Surrogate-model predictions

{"formula": "MgO", "sg": "Fm-3m", "case": "Mn_Mg substitutional defect in the first coordination shell of Ti substituting for Mg", "xc": "ML-estimated HSE06", "binding energy (positive if they attract) (between neutral defects) [eV]": 0.3}
{"formula": "α-Al2O3", "case": "C in place of one Al atom next to a Li atom occupying an Al site", "xc": "ML-estimated HSE06", "binding energy with pair and constituents neutral [eV]": 5.2}
{"formula": "wurtzite AlN", "case": "single Si atom replacing Al as a nearest neighbour of Ag at a site normally held by Al", "xc": "ML-predicted HSE06", "energy released by the reaction Ag_Al(-1) + Si_Al(+1) → Ag_Al–Si_Al(0) [eV]": 0.78}
{"formula": "wurtzite ZnO", "sg": "P63mc", "case": "Be substituting for Zn next to the N_O substitutional defect", "xc": "estimated HSE06", "binding energy, neutral complex from neutral partners [eV]": 0.22}
{"formula": "β-Ga2O3", "sg": "C2/m", "case": "nearest-neighbor pair of a lithium atom at an interstitial site and chlorine replacing an oxygen atom", "xc": "ML-estimated HSE06", "binding energy associated with Cl_O(+1) + Li_i(+1) → Cl_O–Li_i(+2) [eV]": -0.35}
{"formula": "ZnTe", "sg": "F-43m", "case": "Al_Zn-Fe_i pair", "xc": "ML-HSE06", "binding energy at E_F = the conduction band's bottom [eV]": 0.13}
{"formula": "monoclinic HfO2", "case": "Nb on Hf's site next to P on O's site", "xc": "surrogate HSE06", "binding energy (attraction positive) for Nb_Hf(-1) + P_O(-1) → Nb_Hf–P_O(-2) [eV]": 0.24}
{"formula": "3C-SiC", "sg": "F-43m", "case": "Cl_Si substitutional defect as a nearest neighbour of a single S atom replacing C", "xc": "ML-predicted HSE06", "pair binding energy at total charge +1 [eV]": 2.34}
{"formula": "diamond", "case": "nearest-neighbour configuration of the Mn interstitial and a single K interstitial", "xc": "estimated HSE06", "charge-neutral pair binding energy [eV]": 2.5}
{"formula": "wurtzite GaN", "case": "Re on Ga's site next to Sn on Ga's site", "xc": "ML-predicted HSE06", "defect-pair binding energy for Re_Ga(0) + Sn_Ga(+1) → Re_Ga–Sn_Ga(+1) [eV]": 0.05}
{"formula": "bulk 2H-WSe2", "case": "substitutional Mo on the W site adjacent to the Be_W substitutional defect", "xc": "estimated HSE06", "binding energy at E_F = the conduction band's bottom [eV]": -0.22}
{"formula": "diamond cubic Si", "sg": "Fd-3m", "case": "complex of N at a Si site and a Co_i interstitial", "xc": "ML-estimated HSE06", "binding energy (positive if they attract) (between neutral defects) [eV]": 1.74}
{"formula": "zinc-blende GaAs", "sg": "F-43m", "case": "interstitial vanadium (V, which isn't a vacancy) next to interstitial vanadium (V, which isn't a vacancy)", "xc": "estimated HSE06", "pairing energy (vanadiumᵢ× + vanadiumᵢ• → (vanadiumᵢ–vanadiumᵢ)•, positive = bound) [eV]": 0.87}
{"formula": "bixbyite In2O3", "sg": "Ia-3", "case": "La_In-Se_O complex", "xc": "estimated HSE06", "stabilization energy of the pair in La_In(0) + Se_O(+6) → La_In–Se_O(+6) [eV]": 0.32}
{"formula": "zinc-blende InP", "sg": "F-43m", "case": "Sc in place of one In atom next to interstitial Be", "xc": "ML-HSE06", "reaction energy gain for Sc_In(0) + Be_i(+2) → Sc_In–Be_i(+2) [eV]": 0.16}
{"formula": "crystalline InGaZnO4, with Ga and Zn ordered in rows", "case": "As on O's site next to Sn on Zn's site", "xc": "ML-HSE06", "association energy for As_O(0) + Sn_Zn(+2) → As_O–Sn_Zn(+2) [eV]": 0.23}
{"formula": "alpha-quartz SiO2", "sg": "P3221", "case": "B at a Si site next to substitutional Sc on the Si sublattice", "xc": "ML-HSE06", "E_B (neutral) [eV]": 1.49}
{"formula": "β-Si3N4", "sg": "P63/m", "case": "complex of a single Cr interstitial and the Zr_Si substitutional defect at nearest-neighbour separation", "xc": "ML-predicted HSE06", "complex binding energy for total charge 0 [eV]": 0.95}
{"formula": "cuprite Cu2O", "case": "Ga_Cu-V_Cu pair", "xc": "surrogate HSE06", "binding energy (positive if they attract) (Ga_Cu(+1) + v_Cu(-1) → Ga_Cu–v_Cu(0)) [eV]": 0.89}